Surrogate-model predictions for known or invented materials (not calculations):

At the ML-r²SCAN+rVV10 level, BiCdS₂I (space group P1) shows a F_vib(50 K) of 23.4 meV atom⁻¹.

According to ML-r²SCAN+rVV10, a film of MoS₂(0001) [P6₃/mmc] on RbO(011) [Immm], fit 2 has a potential step due to the interface dipole of 2.89 eV.

According to ML-r²SCAN+U, AlCrV₂O₈ (space group P1̄) has a 44 component of the elastic stiffness tensor in Voigt notation of 73.3 GPa.

At the ML-r²SCAN level, MgHfTeO₆ (space group P4₂nm) (T = 300 K) shows an upper cut-off frequency enclosing 50% of the integrated spectral thermal conductivity κ(ω) of 68.8 1/cm.